Machine-learned estimates follow: all values approximate what the named method would give, and none is a calculation or measurement. Some random noise has been added.

For P at a site normally held by Si at the plane of contact between NbAl3 and Si(111) (remark: an idealized interface), we find the surrogate r²SCAN dopant segregation energy to be -1.38 eV.
Estimated relaxed separation work (lower of the values for leaving the impurity on the film or on the substrate) for the Cu(001)/α-cristobalite-type SiO2(101) junction incorporating 7.3 Si atoms per square nanometre (remark: not checked against measurements) (surrogate r²SCAN): 0.01 J/m^2.
For a system consisting of a film of Be(0001) on MoB2(10-14) with a sheet density of 5.7e14 Ti atoms per cm² at the interface (remark: this method has passed no lab check, and failed one on pairs that react), the surrogate r²SCAN+rVV10 work of separation (relaxed separated slabs minus the joined interface, per unit area, with the impurity on its preferred side) is about 2.6 J/m^2.
With surrogate r²SCAN, the interfacial dopant segregation energy for an extra H atom between lattice sites at the interface of ZrSi on Ge(110) (remark: an idealized interface) is about -1.44 eV.
Surrogate HSE | a vacancy of Se next to Zn on W's site in 2H-WSe2 (P63/mmc) | E_b (energy released on pairing) for neutral defects | 1.4 eV
Surrogate r²SCAN | a substitutional C atom at the buried interface of TaNi2-covered Si(111) (remark: an idealized interface) | interface segregation energy | about -0.3 eV
Surrogate HSE | the vacancy–Ti complex (V_Ge–Ti_i) in germanium | complex binding energy (positive = bound) for neutral defects | about 3.0 eV
The value we adopt for the surrogate HSE binding energy (positive if they attract) (between neutral defects) of the Bi_B-Al_i complex in zinc-blende boron arsenide is -0.10 eV.
Our surrogate HSE estimate of the Eb (neutral pair from neutral constituents, energy cost of separating the pair) for the vacancy-In pair (Va_Mg–In_Mg) in Mg1 O1 (Fm-3m) is 5.0 eV.
The surrogate HSE functional places the binding energy Eb (positive if bound) for neutral pair from neutral constituents for the Pd_{Ge}–C_{O} complex in α-quartz GeO2 at about 3.0 eV.
What does surrogate HSE give for the association energy for neutral defects (positive means attraction) of a Mg_Zn-Va_O pair in B4 ZnO? about -0.16 eV.
At the surrogate r²SCAN level, the segregation energy per atom (most stable interface position minus a position inside the semiconductor) for the Zn interstitial at the boundary between Ge(111) and a film of NiSi (MnP type) (remark: an idealized interface) is -2.3 eV.
Next is a cluster of three Be substituted next to a vacancy in α-germanium after capturing the Co_i defect (remark: all defects neutral), where surrogate HSE puts the stepwise interstitial binding energy at 1.64 eV.
The surrogate r²SCAN number for the interface segregation energy of one Mn atom in an interstitial position in the interfacial region of Gd3Si5 (AlB2 type with ordered vacancies)/Ge(111) (remark: an idealized interface) is -3.7 eV.
The short answer is that the surrogate HSE pair binding energy (energy released on pairing) for neutral defects for N on Se's site next to S on Se's site in 2H-WSe2 (P63/mmc) is about 0.21 eV.
